Estimated by a model fitted to DFT

ML-predicted r²SCAN+rVV10 gives a MgCl₂(0001) (P-3m1)/Ba₂ZnAs₂(110) (Ibam) stack a work of separation of 0.23 J/m². ML-predicted r²SCAN+rVV10 predicts that a DyCl₃(021) (Cmcm)/ZnS(110) (F-43m) stack has a work of separation of 0.26 J/m². ML-predicted r²SCAN+rVV10 gives a CaMoO₄(001) (I4₁/a)/SrH₂(100) (Pnma) stack a work of separation of 0.99 J/m². ML-predicted r²SCAN+rVV10 predicts that a Ni₃C(10-14) (R-3c)/Ge(110) (Fd-3m) stack (remark: this method failed a lab check: work of separation) has a work of separation of 3.79 J/m². ML-predicted r²SCAN+rVV10 gives a NiAs(10-10) (P6₃/mmc)/Xe(111) (Fm-3m) stack (remark: this method failed a lab check: work of separation) a work of separation of 0.17 J/m². ML-predicted r²SCAN+rVV10 gives a Ba₃As₁₄(010) (P2₁/c)/SrSnO₃(001) (Pnma) stack a work of separation of 0.7 J/m². ML-predicted r²SCAN+rVV10 gives the Ru(0001)/Mo-terminated Mo₂B(001) interface (remark: this method has passed no lab check, and failed one on pairs that react) a work of separation of 5.69 J/m². ML-predicted r²SCAN+rVV10 predicts that P21/c LaTaO4(100) on Pnma SrTa2O6(100) has a work of separation of 1.37 J/m². ML-predicted r²SCAN+rVV10 predicts that R-3m Sb2Te2Se(0001) on P63/mmc MnTe(0001) has a work of separation of 0.32 J/m². ML-predicted r²SCAN+rVV10 gives a Li₃N(10-10) (P6/mmm)/CsPbBr₃(010) (Pnma) stack a work of separation of 0.91 J/m². ML-predicted r²SCAN+rVV10 predicts that a W(111) (Im-3m)/LaTe(100) (Fm-3m) stack has a work of separation of 1.91 J/m². ML-predicted r²SCAN+rVV10 gives a BeTe(110) (F-43m)/RuAl₂(001) (Fddd) stack a work of separation of 1.14 J/m². ML-predicted r²SCAN+rVV10 gives an YAg(110) (Pm-3m)/Nb₆C₅(11-1) (C2/m) stack a work of separation of 3.43 J/m². ML-predicted r²SCAN+rVV10 gives a LaNi₂(100) (Fd-3m)/BiVO₄(010) (C2/c) stack (remark: this method failed a lab check: work of separation) a work of separation of 1.95 J/m². ML-predicted r²SCAN+rVV10 gives P-6m2 WC(11-20) on P63/mcm Ti5Si3(0001) a work of separation of 4.29 J/m². ML-predicted r²SCAN+rVV10 predicts that the Ir(111)/NiSi₂(110) interface (remark: this method has passed no lab check, and failed one on pairs that react) has a work of separation of 4.28 J/m². ML-predicted r²SCAN+rVV10 gives a NbRh₃(110) (Pm-3m)/YMg(110) (Pm-3m) stack a work of separation of 4.51 J/m². ML-predicted r²SCAN+rVV10 predicts that P63/mmc Pt2B(0001) on Cmcm ZrTe5(021) has a work of separation of 1.53 J/m². ML-predicted r²SCAN+rVV10 gives the Pt₃Sn(111)/Si₂N₂O(110) interface (remark: this method failed its lab check) a work of separation of 1.92 J/m². ML-predicted r²SCAN+rVV10 predicts that Cu(001) on Sr-ended SrVO3(001) (cubic perovskite structure) (remark: this method has passed no lab check, and failed one on pairs that react) has a work of separation of 1.01 J/m². ML-predicted r²SCAN+rVV10 gives a ZrO₂(100) (P4₂/nmc)/Bi₂Te₂Se(0001) (R-3m) stack a work of separation of 0.46 J/m². ML-predicted r²SCAN+rVV10 gives a Ni(100) (Fm-3m)/CoGa₃(001) (P4₂/mnm) stack a work of separation of 3.82 J/m². ML-predicted r²SCAN+rVV10 gives Pm-3m KMgF3(100) on P-3m1 MgO2H2(0001) a work of separation of 0.38 J/m². ML-predicted r²SCAN+rVV10 gives a Ni₂Si(001) (Pnma)/Ti₃Se₄(10-10) (P6₃/m) stack a work of separation of 2.21 J/m². ML-predicted r²SCAN+rVV10 predicts that a ZrTe₅(010) (Cmcm)/Nb₂AlC(0001) (P6₃/mmc) stack has a work of separation of 2.15 J/m². ML-predicted r²SCAN+rVV10 gives R-3m PtCoO2(01-12) on Pnma Ir3Si4(100) a work of separation of 2.64 J/m². ML-predicted r²SCAN+rVV10 gives a NdPt₂(100) (Fd-3m)/CuTe(001) (Pmmn) stack a work of separation of 1.38 J/m². ML-predicted r²SCAN+rVV10 predicts that a PtSn(10-10) (P6₃/mmc)/ThNi₂(10-10) (P6/mmm) stack has a work of separation of 2.94 J/m². ML-predicted r²SCAN+rVV10 gives the CoAl(110)/Ti-terminated Ti₂AlN(0001) interface (remark: this method has passed no lab check, and failed one on pairs that react) a work of separation of 5.04 J/m². ML-predicted r²SCAN+rVV10 gives a 6H SiC(0001)B/GaS(0001) (P6₃/mmc) stack a work of separation of 0.49 J/m². ML-predicted r²SCAN+rVV10 predicts that a FeNi₃(100) (Pm-3m)/CoF₂(100) (P4₂/mnm) stack (remark: this method failed a lab check: work of separation) has a work of separation of 1.09 J/m². ML-predicted r²SCAN+rVV10 gives Pm-3m NdHg(111) on Pmmn Cu3Sn(100) a work of separation of 2.02 J/m².